Estimates, from a fitted model

For each compound: ML-estimated highest phonon frequency [cm⁻¹]; ML-estimated enthalpy of formation [eV per atom]; ML-estimated Debye temperature Θ_D [kelvins]; ML-estimated room-temperature thermal conductivity [W/(m K)]
Sn0.98Ag0.02O: 509, -1.45, 302, 4.62
O4P2Sr: 1078, -2.59, 350, 2.84
Ag3Ir2KO6: 672, -0.74, 228, 2.10
Cs2F6NaNd: 441, -3.57, 244, 0.94
CuSiTe3 (space group R-3): 453, -0.18, 187, 1.31
H2O2Pb: 3634, -1.02, 194, 2.25
ErBiS (space group F-43m): 257, -1.41, 177, 12.5
CuEu2S4 (space group I4/mmm): 323, -1.65, 256, 1.74
CPrPt3: 541, -0.65, 228, 10.2
Cs2F12H12Hf2NiO6: 2501, -2.21, 261, 1.17
CuH4Sr2(ClO2)2: 2816, -1.86, 322, 1.86
Ba2Br2CuO2: 475, -2.28, 219, 2.49
BrH4LiO2: 3127, -1.25, 296, 1.48
O9S3Sc2: 1152, -2.26, 291, 3.80
Cl6Cs2Ru: 353, -1.54, 133, 0.73
Cs2H6KMnN6: 2834, -0.27, 233, 1.42
La2Na0.76Cu0.24O4: 622, -3.14, 367, 2.31
I2LiO5: 828, -0.76, 247, 1.26
La0.96MnNiO6Pb0.1Sm1.04: 663, -2.78, 416, 2.33
AgBiBr6Rb2: 179, -1.22, 139, 0.366
Rb2AlZn2F9: 630, -3.16, 336, 1.58
FeLuO5Sr2: 696, -2.99, 398, 4.05
AlH6LiMn (space group P321): 1936, -0.19, 542, 3.63
RbHfAsS4: 421, -1.19, 199, 0.91